A fitted model's guesses for known or invented materials

When magnesium vacancy hopping in MgIn2P2 in P6_3/mmc, hexagonal (path: the easiest) is calculated with ML-r2SCAN+rVV10 on a learned potential's paths, the migration barrier is 1.16 eV.

When oxygen hopping between interstitial positions in EuNaO2 in P4/mmm, tetragonal (path: the easiest) is calculated with ML-r2SCAN on a learned potential's paths, the migration barrier is 0.72 eV.

We ran ML-r2SCAN on a learned potential's paths on calcium hopping between interstitial positions in CaTiO3 in Imma, orthorhombic (ion charge: 2, path: the easiest) and found that its migration barrier is 0.65 eV.

When lithium vacancy hopping in Li2Al2 in P6_3/mmc, hexagonal (ion charge: 1, path: the easiest) is calculated with ML-HSE06 on a learned potential's paths, the migration barrier is 0.52 eV.

When V migration by the vacancy mechanism in V2N in Pbcn (path: the easiest) is calculated with ML-r2SCAN on a learned potential's paths, the migration barrier is 1.93 eV.

We ran ML-r2SCAN on a learned potential's paths on Sc migration by the vacancy mechanism in ScTaO4 in P2/c (charge: 3, path: the easiest) and found that its migration barrier is 2.43 eV.

We ran ML-r2SCAN on a learned potential's paths on manganese hopping between interstitial positions in Mn5Ga3 in Cmmm, orthorhombic (path: the easiest) and found that its migration barrier is 0.46 eV.

When gadolinium vacancy hopping in GdAlO3 in Pnma, orthorhombic (ion charge: 3, path: the easiest) is calculated with ML-HSE06 on a learned potential's paths, the migration barrier is 4.38 eV.

When silicon vacancy hopping in NdNbSi2 in Cmcm, orthorhombic (path: the easiest) is calculated with ML-r2SCAN on a learned potential's paths, the migration barrier is 0.90 eV.

When mercury vacancy hopping in HgBi2O4 in C2/m, monoclinic (ion charge: 2, path: the easiest) is calculated with ML-r2SCAN+rVV10 on a learned potential's paths, the migration barrier is 0.98 eV.

We ran ML-r2SCAN on a learned potential's paths on N migration by the interstitial mechanism in TaN in I41md (path: the easiest) and found that its migration barrier is 1.41 eV.

When Cl migration by the vacancy mechanism in Eu4BrCl3O4 in Amm2 (path: the easiest) is calculated with ML-r2SCAN+rVV10 on a learned potential's paths, the migration barrier is 0.56 eV.

When copper vacancy hopping in Sc5CoCu2 in Pbam, orthorhombic (path: the easiest) is calculated with ML-r2SCAN on a learned potential's paths, the migration barrier is 1.00 eV.

We ran ML-r2SCAN on a learned potential's paths on Pd migration by the vacancy mechanism in BaPdGe2Si in I4mm (path: the easiest) and found that its migration barrier is 1.79 eV.

When oxygen vacancy hopping in Sc2Zr8O19 in P-4m2, tetragonal (ion charge: -2, path: the easiest) is calculated with ML-r2SCAN on a learned potential's paths, the migration barrier is 0.55 eV.

When Ba migration by the interstitial mechanism in BaCd2Sb2 in I41/amd (charge: 3, path: the easiest) is calculated with ML-HSE06 on a learned potential's paths, the migration barrier is 0.64 eV.